At the ML-DD-RSH-CAM with spin-orbit coupling level, double perovskite Gd₂MgTiO₆ shows an estimated bandgap energy of 6.3 eV. At the ML-DD-RSH-CAM with spin-orbit coupling level, Sr₉Ti₇ZnIn₂O₂₇ in No. 141 shows an estimated bandgap energy of 4.7 eV. At the ML-HSE06 level, SrCa₂Zn₂Mo₂O₁₁ in No. 15 shows an estimated bandgap energy of 3.6 eV. At the ML-HSE06 level, CsAlTlGaF₈ in No. 4 shows an estimated bandgap energy of 6.6 eV. At the ML-HSE06 level, Mg₄MnNb₃N₈ in No. 166 shows an estimated bandgap energy of 0.0 eV. At the ML-DD-RSH-CAM level, LaTlTe₄Se₄ in No. 197 shows an estimated bandgap energy of 1.0 eV. According to ML-HSE06, Ba₆N₃Br₂Cl in No. 164 has an estimated bandgap energy of 1.9 eV. At the ML-HSE06 level, Mg₇Hg₈ReSe₈Bi₈ in No. 160 shows an estimated bandgap energy of 0.0 eV. According to ML-HSE06, CaBi₂S₄ in No. 43 has an estimated bandgap energy of 1.7 eV. According to ML-HSE06, Sc₂SiS in No. 166 has an estimated bandgap energy of 0.0 eV. According to ML-HSE06, Nb₂(AsO₄)₃ in No. 15 has an estimated bandgap energy of 0.3 eV. At the ML-HSE06 level, K₃SrHAs₂O₈ in No. 12 shows an estimated bandgap energy of 5.9 eV. At the ML model of an optimally tuned hybrid with spin-orbit coupling level, Ag3AsO4 in P-43n shows an estimated bandgap energy of 1.9 eV. According to ML-HSE06, Ge4Te3Se in Cmce has an estimated bandgap energy of 0.3 eV. According to ML-HSE06, CrZr₃Te₈ in No. 166 has an estimated bandgap energy of 0.0 eV. According to ML-HSE06, Tl(HF)2(SbF6) in C2/m has an estimated bandgap energy of 5.8 eV. At the ML-HSE06 level, Cd₄Se₃O in No. 186 shows an estimated bandgap energy of 1.1 eV. According to ML-HSE06, La₂CuAsS₅ in No. 36 has an estimated bandgap energy of 1.0 eV. According to ML-HSE06, BaOs(PSe₄)₂ in No. 12 has an estimated bandgap energy of 0.8 eV. According to ML-HSE06, BeYb₂O₄ in No. 227 has an estimated bandgap energy of 4.2 eV. At the ML-HSE06 level, Ba₂LaCu₃O₆ in No. 123 shows an estimated bandgap energy of 2.2 eV. At the ML-HSE06 level, K₂ScP₂S₇ in No. 2 shows an estimated bandgap energy of 3.2 eV. At the ML-DD-r2SCANH with spin-orbit coupling level, Nb₉O₂₁(SbO₄) in No. 129 shows an estimated bandgap energy of 3.7 eV. At the ML-GW (G0W0@r2SCAN) level, Y6Sc2Be3ZnTe16 in C2/c shows an estimated bandgap energy of 1.6 eV. According to ML-HSE06, Ta5InAg9Se4S12 in Pm has an estimated bandgap energy of 0.0 eV. At the ML-HSE06 level, Cs₄Pd₂BrF₁₅ in No. 63 shows an estimated bandgap energy of 3.0 eV. According to ML-HSE06, Y₆Cu₂O₃Se in No. 12 has an estimated bandgap energy of 0.0 eV. At the ML-HSE06 level, Br3B7O13Cl in Amm2 shows an estimated bandgap energy of 1.0 eV. According to ML-HSE06, KTl₂TiCl₆ in No. 12 has an estimated bandgap energy of 2.7 eV. At the ML-HSE06 level, AlAg3B2Se6 in P3 shows an estimated bandgap energy of 2.2 eV. According to ML-HSE06, BiScBr₆ in No. 5 has an estimated bandgap energy of 4.0 eV. According to ML-HSE06, Li₆CeO₅ in No. 63 has an estimated bandgap energy of 4.3 eV.